Estimates, from a fitted model

For each compound: ML-estimated Youngs modulus [GPa]; ML-estimated Debye θ [K]; ML-estimated bulk modulus [gigapascals]; ML-estimated melting temperature [kelvins]; ML-estimated volume per atom [Å³]
CuHgInSe3 51 182 55 1073 26
Ga2AlB2 160 456 110 968 11.9
Ti0.36W0.64C 513 631 360 3040 10.3
Zr0.24Nb0.76O 310 532 220 2215 12.6
YbNd4TaO10 190 390 150 2464 14.3
HfC0.8896N0.0774 450 554 250 3876 12.6
Pnma PdO0.7N0.3 110 304 170 1407 12.1
Ta2Si3C3N2 370 601 230 2105 10.9
Nb3Hf2C2N3 430 547 290 2997 11.3
F-43m BiRuFe 120 221 130 1239 17.2
VMnB 400 737 240 2123 9.9
WMgHfC3 330 472 220 2587 11.4
Sc0.3Yb1.7Si2O7 190 508 150 2143 12.3
P-3m1 Al2BaC2 200 552 110 1935 15.5
HoCoGe2 120 297 120 1577 17.3
Ti2V2F3N 170 483 130 1788 11.4
ErTiV 79 235 76 1439 20
Ta2S3O14 90 362 49 1050 12.7
CNb0.46Ta0.54 500 659 320 3797 11.0
Lu0.03Ta0.97 180 258 190 3087 18.4
P6_3mc Fe4SiC4 280 633 200 1553 9.4
Ti0.4Nb0.6B2 569 964 270 3255 8.8
BaNi2As1.7P0.3 80 247 68 1432 19.8
W6Ti 350 363 280 2959 15.8